Surrogate-model predictions

At the estimated HSE06 level, Zr on La's site next to interstitial K in hexagonal La2O3 in P-3m1 (remark: shallow levels aren't counted) shows a transition level above valence band (+2/0) of 4.67 eV.
At the estimated HSE06 level, a Be–F defect pair (Be_Ca–Fᵢ) in α-calcium fluoride (remark: shallow levels aren't counted) shows a transition level above valence band (+1/0) of 1.61 eV.